Values estimated by a neural network for known or invented materials (not calculations).

We ran ML-r2SCANh on ZnTeO<sub>3</sub>F<sub>2</sub> [C2/m, no. 12] and found that its static dielectric constant ε<sub>0</sub> is 9.1. We ran ML-r2SCAN+rVV10 on amorphous Hf45Al39Ta16 oxynitride with 47% N (remark: a learned potential made the glass) and found that its dens. is 7.77 g cm⁻³. We ran ML-r2SCAN on a learned potential's paths on Sn vacancy hopping in Zr<sub>8</sub>V<sub>7</sub>ZnSn<sub>7</sub>Ge [P4mm, no. 99] (path: the easiest) and found that its migration energy is 1.32 eV. We ran ML-r2SCAN+rVV10 on ScIr<sub>3</sub>F<sub>20</sub> [P2/m, no. 10] and found that its average electron effective mass is 27.2 m0. When tetragonal YSi<sub>2</sub>(001) with a rutile IrO<sub>2</sub>(110) overlayer is calculated with ML-r2SCAN+rVV10 (remark: this method failed a lab check), the separation work is 3.78 J/m^2. We ran ML-r2SCAN+rVV10 on a (001)-oriented surface of KAg<sub>2</sub>TaSe<sub>4</sub> [P-4m2, no. 115] and found that its valence band maximum below the vacuum level is 4.15 eV. When Ti<sub>12</sub>Ni<sub>3</sub>Pd<sub>2</sub>Pt<sub>2</sub>Au<sub>2</sub> [F4<sub>1</sub>32, no. 210] is calculated with ML-r²SCAN, the intrinsic resistivity at 300 K is 182 μΩ cm. We ran ML-HSE on amorphous As47Sc30Al23 oxide (remark: a learned potential made the glass) and found that its predicted bandgap with tail states is 4.94 eV. When BaCa(HPO<sub>4</sub>)<sub>2</sub> [P2<sub>1</sub>/c, no. 14] is calculated with ML-r²SCAN, the predicted E<sub>gap</sub> is 6.28 eV. We ran ML-r2SCAN with hybrid band edges on a-Si<sub>2</sub>Nb<sub>2</sub>S<sub>9</sub>/InP (remark: a learned potential made the glass; this method failed a lab check) and found that its conduction band offset (CBO, Si<sub>2</sub>Nb<sub>2</sub>S<sub>9</sub> relative to InP) is 1.57 eV. We ran ML-HSE on Y<sub>2</sub>CuIrO<sub>6</sub> [C2/m, no. 12] and found that its predicted E<sub>gap</sub> is 1.47 eV. When Gd<sub>4</sub>Te<sub>7</sub> [P2, no. 3] (temperature: 300) is calculated with ML-r2SCAN+rVV10, the isotopically pure average lattice thermal conductivity at 300 K (r2SCAN, BTE) is 1.78 W/m-K. We ran ML-r2SCAN+rVV10 on C<sub>0.73</sub>Al<sub>0.14</sub>H<sub>0.13</sub> glass (ρ = 2.901 g/cm³) (remark: a learned potential made the glass) and found that its modulus of elasticity is 438 GPa. We ran ML-r²SCAN on the (11-3) surface of BaPd3Te2 [C2/m] and found that its surface energy per unit area is 0.52 J/m^2. We ran ML-HSE06+SOC on a Hg<sub>x</sub>Cd<sub>1−x</sub>S (x = 0.0625)/HgS heterostructure on a (110) InP substrate (remark: this method failed a lab check) and found that its conduction band offset E<sub>c</sub>(HgS) − E<sub>c</sub>(Hg<sub>0.0625</sub>Cd<sub>0.9375</sub>S) is -0.80 eV. When Ti<sub>2</sub>V<sub>4</sub>O<sub>9</sub> [P-3c1, no. 165] is calculated with ML-HSE06, on the structure from r2SCAN+U, the optical permittivity ε<sub>opt</sub> is 9.0. We ran ML-r2SCAN+rVV10 on amorphous Nb59Ge30W11 oxide (remark: a learned potential made the glass) and found that its energy of formation ΔE<sub>f</sub> is -2.44 eV/atom. We ran ML-r2SCAN+rVV10 with HSE06 band edges on the tetragonal AgAlS<sub>2</sub>(110)/α-ZnAl<sub>2</sub>S<sub>4</sub>(100) heterojunction and found that its valence band offset E<sub>v</sub>(AgAlS<sub>2</sub>) − E<sub>v</sub>(ZnAl<sub>2</sub>S<sub>4</sub>) is 0.70 eV. We ran ML-r²SCAN on amorphous SiO2/HfO2 with an oxide layer of 50% Tc and 50% Nb, at 10.9×10¹⁴ cations/cm² (remark: a learned potential made the glass; this method failed a lab check; the HfO2 is largely crystalline) and found that its gate threshold voltage shift is -0.236 V. When NiTiF<sub>6</sub>·6H<sub>2</sub>O [R-3, no. 148] is calculated with ML-r2SCAN+rVV10, the predicted E<sub>gap</sub> is 2.86 eV. When amorphous Sn11Ge11Te40S38 is calculated with ML-r2SCAN with HSE06's shift (remark: a learned potential made the glass; this method failed a lab check), the predicted Tauc gap is 0.70 eV. When Mg8Rh2Ga [Cm] is calculated with ML-r²SCAN, the predicted E<sub>gap</sub> is 0.00 eV. When Se<sub>0.46</sub>Ge<sub>0.27</sub>Te<sub>0.27</sub> glass is calculated with ML-r2SCAN+rVV10 (remark: a learned potential made the glass), the energy of formation ΔE<sub>f</sub> is -0.10 eV/atom. We ran ML-r2SCAN with HSE06 band edges on a N-on-As substitution in GaAs [F-43m, no. 216] (at the chemical potential limit most favorable to the defect) (remark: further charges may be stable) and found that its midgap formation energy is 1.77 eV. When a (131)-oriented surface of Sn<sub>3</sub>CaO [Cmcm, no. 63] is calculated with ML-r²SCAN, the surface energy per unit area is 0.49 J/m^2. When Mn<sub>3</sub>Fe<sub>8</sub>Co<sub>4</sub>Ni<sub>2</sub> [I4/mmm, no. 139] is calculated with ML-r²SCAN (remark: without LO-TO splitting), the maximum zone-center phonon frequency (no LO-TO splitting) is 303 cm-1. We ran ML-r²SCAN on BeAc<sub>2</sub>Se<sub>4</sub> [I-4, no. 82] and found that its average electron effective mass is 0.56 m0. We ran ML-r2SCAN with hybrid band edges on a-Ta<sub>0.7</sub>B<sub>0.3</sub>O<sub>2.2</sub>/Si (remark: a learned potential made the glass; this method failed a lab check) and found that its conduction band offset (CBO, Ta<sub>0.7</sub>B<sub>0.3</sub>O<sub>2.2</sub> relative to Si) is 0.72 eV. When the (110) surface of ZnIn2O4 [Fd-3m] (from the bulk band edges) is calculated with ML-HSE, the valence band maximum below the vacuum level is 7.56 eV. When ScCoPtAl [F-43m, no. 216] is calculated with ML-r²SCAN, the compression modulus is 153 GPa. We ran ML-r2SCAN+rVV10 on titanium boron oxynitride glass (Ti<sub>0.72</sub>B<sub>0.28</sub>O<sub>0.429</sub>N<sub>0.954</sub>) (remark: a learned potential made the glass) and found that its dens. is 3.78 g cm⁻³. We ran ML-r2SCAN+U on Ga2Ni2BiRhO8 [P1] and found that its formation energy per atom is -1.49 eV/atom.